(0001)-oriented rhombohedral Ca₇Si₂₁NiPd₃Au₇ surface (space group R3̄m) by ML-r2SCAN -> surface energy per unit area 0.97 J m⁻²
tetragonal Y₅BeF₄ (space group I4/m) by ML-r2SCAN -> modulus of elasticity in shear 41.1 GPa
V(110) on Al2SiO5(101) (andalusite structure) by ML-r²SCAN+rVV10 with HSE06 band edges -> electron Schottky barrier 2.44 eV
Th2Fe7 (space group R-3m) by ML-r2SCAN -> ρ(300 K) 59 μΩ·cm
orthorhombic Ga₅As₃S₃ (space group Pmm2), S-on-As antisite by ML-r²SCAN with HSE06 band edges (remark: further charges may be stable) -> (0/1-) level relative to the valence band maximum 1.68 eV
Fm-3m MgO(100) on Pmc21 AlGaN2(100) [wurtzite (11-20)] by ML-r²SCAN+rVV10 (remark: this method failed a lab check) -> interfacial work of separation 1.79 J m⁻²
monoclinic La₆Y₂ZnCu₃O₁₆ (space group P2₁) by ML-r²SCAN+U -> incompressibility 128 GPa
(110)-oriented monoclinic Sr₅As₄P₄ surface (space group C2/m), from the bulk band edges by ML-HSE06 -> ionisation energy 4.08 eV
CaCu2As2 (space group I4/mmm), As and Cu on each other's sites, charge: 0 by ML-r2SCAN -> defect formation energy E_form of a closely spaced antisite pair 1.82 eV
orthorhombic PdSn (space group Cmcm), neutral Pd vacancy defect, palladium-rich environment by ML-r2SCAN -> defect formation energy 1.35 eV
orthorhombic NbGa₁₅Os₄ (space group Pmn2₁) by ML-r2SCAN -> plasma frequency 1.81 eV
amorphous Ti53La27Ta20 oxide by ML-r²SCAN+rVV10 (remark: a learned potential made the glass) -> elastic modulus 101 GPa